Room-temperature ML-estimated lattice constant of the potassium cobalt antimonide KCoSb (P4/nmm, No. 129): 4.499 ångströms